# Learned estimates of DFT results for real and hypothetical materials

formula	space group	theory	r²SCAN orientation-averaged coefficient of linear thermal expansion at room temperature [ppm/K]
rhombohedral HfLa₃Rb₃S₈	R-3m, No. 166	ML-r2SCAN+rVV10, quasi-harmonic to first order	14.1
Cu2Au2Ge	C2/m	ML-r2SCAN, quasi-harmonic to first order	20.6
monoclinic CdRbPO₄	P2₁/m, No. 11	ML-r2SCAN, quasi-harmonic to first order	16.2
triclinic ZnAl₄As₄SeS₂	P-1, No. 2	ML-r2SCAN+rVV10, quasi-harmonic to first order	6.0